Surrogate-model predictions

At the surrogate r2SCAN+rVV10 level, the body-centered cubic Nb(110)/cubic LaTe(100) interface shows a work of separation of 1.9 J/m².
At the surrogate r2SCAN+rVV10 level, P4/mbm Ta3B2(100) on P4132 Nb3Al2C(100) shows a work of separation of 4.8 J/m².
According to surrogate r2SCAN+rVV10, the tetragonal Hf3Si2(110)/rhombohedral InSe(0001) interface (remark: this method failed a lab check: work of separation) has a work of separation of 2.7 J/m².
At the surrogate r2SCAN+rVV10 level, the cubic HfW2(100)/tetragonal BaNb7O9(001) interface shows a work of separation of 2.4 J/m².
According to surrogate r2SCAN+rVV10, Pm-3m SrMg(100) on F-43m ScPtSb(100) (remark: this method failed a lab check: work of separation) has a work of separation of 1.7 J/m².
At the surrogate r2SCAN+rVV10 level, the K(110)/SnO2-ended BaSnO3(001) interface (remark: this method failed a lab check: a work of adhesion's change between two substrates) shows a work of separation of 1.7 J/m².
At the surrogate r2SCAN+rVV10 level, I-42d SiO2(001) on R-3c IrF3(10-11) shows a work of separation of 1.6 J/m².
According to surrogate r2SCAN+rVV10, the monoclinic MoO2(100)/palmierite-type Ba3P2O8(0001) interface (remark: this method failed a lab check: work of separation) has a work of separation of 0.6 J/m².
According to surrogate r2SCAN+rVV10, the tetragonal CuMnAs(100)/hexagonal Sr(10-10) interface has a work of separation of 1.6 J/m².
At the surrogate r2SCAN+rVV10 level, the hexagonal Zr3Al3C5(0001)/hexagonal BaAg5(0001) interface shows a work of separation of 2.1 J/m².
At the surrogate r2SCAN+rVV10 level, the hexagonal NbB2(10-11)/cubic LaMg(100) interface shows a work of separation of 2.6 J/m².
According to surrogate r2SCAN+rVV10, the CuAu(101)/TiN(110) interface (remark: this method has passed no lab check, and failed one on pairs that react) has a work of separation of 2.6 J/m².